Ta2Te2O9 (space group P21/c), I on O's site by ML-HSE06 hybrid DFT (remark: further charges may be stable) → transition level above valence band (+1/0) 3.3 eV
amorphous Te64La14Pb12Al10 oxide by ML-r²SCAN with HSE06's shift (remark: a learned potential made the glass; this method failed a lab check) → predicted Tauc gap 3.7 eV
yttrium palladium silicide (Y3PdSi3) (space group No. 44) by ML-r2SCAN meta-GGA (remark: without LO-TO splitting) → highest zone-center phonon 367 cm⁻¹
amorphous Ga91Mg9 oxynitride with 50% N by ML-r²SCAN+rVV10 (remark: a learned potential made the glass) → Young's modulus 134 GPa